# Machine-learning estimates for possibly hypothetical materials

an In0.5Al0.0625Ga0.4375As/MgS0.375Se0.3125Te0.3125 heterostructure, pseudomorphic on InP(110) was studied in ML-HSE06 with spin–orbit coupling (remark: this method failed a lab check), where its electron barrier from In0.5Al0.0625Ga0.4375As into MgS0.375Se0.3125Te0.3125 equals 1.0 eV.
Within ML-HSE06 with spin–orbit coupling, an Al0.3125Ga0.6875As0.625Sb0.375/In0.25Al0.75As0.8125Sb0.1875 heterostructure, pseudomorphic on Al0.875Ga0.125As(001) (remark: this method failed a lab check) is found to have an electron barrier from Al0.3125Ga0.6875As0.625Sb0.375 into In0.25Al0.75As0.8125Sb0.1875 of -0.2 eV.
Within ML-HSE06 with spin–orbit coupling, an Al0.125Ga0.875As0.5Sb0.5/Al0.4375In0.5625P heterostructure, pseudomorphic on GaAs(001) (remark: this method failed a lab check) is found to have an electron barrier from Al0.125Ga0.875As0.5Sb0.5 into In0.5625Al0.4375P of -0.1 eV.
Within ML-HSE06 with spin–orbit coupling, InP/MgS on GaAs(001) (remark: this method failed a lab check) is found to have an electron barrier from InP into MgS of 0.8 eV.